Estimates, from a fitted model

Columns: ML-estimated Young's modulus [GPa]; ML-estimated thermal expansion coefficient [10⁻⁶/K]; ML-estimated modulus of rigidity [GPa]
CsNaP₂O₆ = 42, 24.5, 17
Ga₁₃Sb₁₂₆ = 54, 13.8, 20
NdSi₂Ni (Cmcm) = 180, 11.4, 71
Ca₅Bi₃ = 57, 18.3, 24
Cr₅GeC₂ = 290, 10.9, 120
Ti₂CSe = 260, 10.5, 110
AlV₆SiC₄ = 330, 9.5, 140
Ti₀.₄₃Zr₀.₅₇B₂ = 542, 6.3, 240
Zn₂.₉₈Y₀.₀₂Sb₂ = 49, 17.7, 19
Ti0.9Cr0.1B2 = 548, 7.6, 240
ZrRuSb = 160, 8.7, 60
HfNi1.5Pd3.5 = 200, 11.6, 71
Ta0.459As0.081Ru0.37Al0.09 = 270, 7.3, 100
CaBPdO = 140, 11.5, 53
BiGeSe3 = 43, 13.3, 17
HMnPO₄ = 90, 12.3, 37
Sc₀.₂Yb₁.₈Si₂O₇ = 190, 4.7, 67
LaAsSe₄ = 42, 13.5, 16
Rh₂GaPt = 220, 10.5, 80
Hf₀.₉₂Zr₀.₀₈Sb = 150, 10.0, 57
Pt3.34Al0.66 = 220, 9.9, 79
Fe3B2 = 320, 9.7, 130
InLu₃Se₆ = 65, 10.1, 25
Tm₃Sc₂ = 73, 11.1, 29